Ni(111) on MgGa2O4(001) (spinel structure)
functional: ML-r2SCAN+rVV10
remark: this method failed a lab check
ideal work of separation: 1.14 J m-2

CuZn(110)/PtSi(011)
functional: ML-r2SCAN+rVV10
remark: this method failed a lab check
ideal work of separation: 2.43 J m-2

W(110)/LaPO4(010)
functional: ML-r2SCAN+rVV10
remark: this method failed a lab check
ideal work of separation: 0.87 J m-2

La(001)/KCl(001)
functional: ML-r2SCAN+rVV10
remark: this method failed a lab check
ideal work of separation: 0.37 J m-2

Cd(0001) on MoC(10−10) (tungsten carbide structure)
functional: ML-r2SCAN+rVV10
remark: this method failed a lab check
ideal work of separation: 1.70 J m-2

CoAl(110)/NiSi(111)
functional: ML-r2SCAN+rVV10
remark: this method failed a lab check
ideal work of separation: 3.40 J m-2

Ir(001)/BeAl2O4(101)
functional: ML-r2SCAN+rVV10
remark: this method failed a lab check
ideal work of separation: 1.75 J m-2

Pb(111)/Y2SiO5(−111)
functional: ML-r2SCAN+rVV10
remark: this method failed a lab check
ideal work of separation: 0.55 J m-2

Mg(0001)/LaInO3(010)
functional: ML-r2SCAN+rVV10
remark: this method failed a lab check
ideal work of separation: 2.71 J m-2

Fe(110)/W2B(101)
functional: ML-r2SCAN+rVV10
remark: this method failed a lab check
ideal work of separation: 5.02 J m-2

Pd(001)/Sr-terminated SrHfO3(010)
functional: ML-r2SCAN+rVV10
remark: this method failed a lab check
ideal work of separation: 1.25 J m-2

In(101) on ReB2(10−10) (rhenium diboride structure)
functional: ML-r2SCAN+rVV10
remark: this method failed a lab check
ideal work of separation: 2.55 J m-2

Ir(111)/RuSi(110)
functional: ML-r2SCAN+rVV10
remark: this method failed a lab check
ideal work of separation: 4.57 J m-2

Ta(110)/ZnWO4(010)
functional: ML-r2SCAN+rVV10
remark: this method failed a lab check
ideal work of separation: 2.19 J m-2

Al(111) on Mo2C(101) (ζ-Fe2N structure)
functional: ML-r2SCAN+rVV10
remark: this method failed a lab check
ideal work of separation: 3.42 J m-2

Pb(111)/LaOCl(001)
functional: ML-r2SCAN+rVV10
remark: this method failed a lab check
ideal work of separation: 0.26 J m-2

Ru(0001) on Mo2C(101) (ζ-Fe2N structure)
functional: ML-r2SCAN+rVV10
remark: this method failed a lab check
ideal work of separation: 4.55 J m-2

Pt(111)/ZrN(001)
functional: ML-r2SCAN+rVV10
remark: this method failed a lab check
ideal work of separation: 3.94 J m-2

Bi(0001) on LiCl(110) (rock salt structure)
functional: ML-r2SCAN+rVV10
remark: this method failed a lab check
ideal work of separation: 0.22 J m-2

NiAl(110)/C49-structured TiSi2(001)
functional: ML-r2SCAN+rVV10
remark: this method failed a lab check
ideal work of separation: 2.94 J m-2

Cu(001) on NaF(110) (rock salt structure)
functional: ML-r2SCAN+rVV10
remark: this method failed a lab check
ideal work of separation: 0.57 J m-2

Sb(0001)/B-terminated NbB2(0001)
functional: ML-r2SCAN+rVV10
remark: this method failed a lab check
ideal work of separation: 0.93 J m-2

Li(110)/WSi-terminated W5Si3(110)
functional: ML-r2SCAN+rVV10
remark: this method failed a lab check
ideal work of separation: 2.44 J m-2

Re(0001)/CaO(001)
functional: ML-r2SCAN+rVV10
remark: this method failed a lab check
ideal work of separation: 1.00 J m-2

Sc(0001)/LaAlO3(11−20)
functional: ML-r2SCAN+rVV10
remark: this method failed a lab check
ideal work of separation: 2.18 J m-2

Pd(001)/N-terminated Ta2N(−12−11)
functional: ML-r2SCAN+rVV10
remark: this method failed a lab check
ideal work of separation: 4.04 J m-2

Tl(0001)/α-silicon nitride-structured Si3N4(10−10)
functional: ML-r2SCAN+rVV10
remark: this method failed a lab check
ideal work of separation: 1.16 J m-2

Ba(110)/NiGe(210)
functional: ML-r2SCAN+rVV10
remark: this method failed a lab check
ideal work of separation: 2.02 J m-2

Cu3Au(111)/KBr(110)
functional: ML-r2SCAN+rVV10
remark: this method failed a lab check
ideal work of separation: 0.47 J m-2

Cd(0001) on Li2O(111) (antifluorite structure)
functional: ML-r2SCAN+rVV10
remark: this method failed a lab check
ideal work of separation: 0.45 J m-2

Pd(111)/YSi(010)
functional: ML-r2SCAN+rVV10
remark: this method failed a lab check
ideal work of separation: 3.68 J m-2

Rh(001)/BaO-terminated BaTiO3(001)
functional: ML-r2SCAN+rVV10
remark: this method failed a lab check
ideal work of separation: 0.96 J m-2